Estimated by a model fitted to DFT

crystal	symmetry	case	theory	remark	result
ZrSiO4	I41/amd	one Ga atom in place of a host Zr atom and the Li_Si substitutional defect side by side	surrogate HSE06	-	stabilization energy of the pair in Ga_Zr(0) + Li_Si(+1) → Ga_Zr–Li_Si(+1) 1.34 eV
rhombohedral LiTaO3	-	W interstitial in charge state +2	ML-estimated r2SCAN	-	kinetic barrier to long-range diffusion 2.16 eV
wurtzite GaN	-	vacant N site paired with interstitial C	surrogate HSE06	-	binding energy with pair and constituents neutral 2.8 eV
rock-salt MgO	-	interstitial Cl next to interstitial Mg	ML-estimated HSE06	shallow levels aren't counted	energy of the +3/+2 transition below the conduction band bottom 4.29 eV
bulk hexagonal BN	-	scandium substituting for boron paired with a missing nitrogen atom	surrogate HSE06	shallow levels aren't counted	thermodynamic 0/-1 level above the valence band 3.91 eV
TiC	Fm-3m	Ta hopping via vacancies, rock-salt, on Ti's site, paired with a vacancy of Ti	ML-r2SCAN	-	diffusion barrier 5.49 eV
alpha-quartz SiO2	P3221	Al on the Si sublattice and a single Li interstitial side by side	ML-estimated HSE06	-	pair binding energy at total charge -2 -0.27 eV
monoclinic ZrO2	P21/c	As_Zr substitutional defect next to one F atom in an interstitial position	ML-estimated HSE06	-	binding energy (Fermi level at mid-gap) 0.56 eV
wurtzite AlN	-	V_N-Be_i complex	ML-HSE06	shallow levels aren't counted	-1/-2 level, VBM-referenced 5.38 eV
4H-SiC	-	O_Si substitutional defect directly beside Bi at a site normally held by Si	surrogate HSE06	-	complex binding energy, Bi_Si(+1) + O_Si(+2) → Bi_Si–O_Si(+3) -0.46 eV
wurtzite BeO	P63mc	nearest-neighbor pair of Hf in place of one Be atom and Cl at an O site	ML-HSE06	-	complex binding energy for total charge +3 -1.25 eV
tetragonal SrTiO3	-	single Na atom replacing Sr and a single W atom replacing Sr on neighbouring sites	surrogate HSE06	shallow levels aren't counted	+2/+1 transition level relative to the CBM (downward) 1.14 eV
α-Ge	-	extra, interstitial Mn atom beside a Si_Ge substitution	ML-estimated HSE06	shallow levels aren't counted	+1/0 charge-state transition energy above the VBM 0.6 eV
beta-Ga2O3	C2/m	first-neighbour pair formed by the N-on-O substitution and interstitial O	ML-predicted HSE06	-	binding energy for E_F pinned at mid-gap 0.78 eV
HfZrO4	Pc	N occupying one O site and As at a site normally held by Zr side by side, an ordered alloy	ML-predicted HSE06	shallow levels aren't counted	charge transition level (0/-2) below the conduction band minimum 1.69 eV
cuprite Cu2O	-	substitutional Y on the Cu sublattice paired with a C atom at an interstitial site	surrogate HSE06	-	complex binding energy, Y_Cu(+1) + C_i(0) → Y_Cu–C_i(+1) 1.43 eV